Approximate values from a learned model for materials that may not exist:

We ran ML-r2SCAN on orthorhombic LiNa$_2$O$_4$Pa (Fmmm, No. 69) and found that its elastic constant (C33) is 139 GPa. When CsBr2F (P4/mmm) is calculated with ML-r2SCAN+rVV10, the distance to the next valence band is 0.014 eV. When orthorhombic Ca$_3$Ga$_2$N$_4$ (Pnna, No. 52) is calculated with ML-r2SCAN, the vibrational free energy (298 K) is 31 meV/atom. We ran ML-r2SCAN on orthorhombic ordered Ta$_{0.5}$Nb$_{1.5}$Ni (Fmm2, No. 42) and found that its elastic constant (C12) is 156 GPa.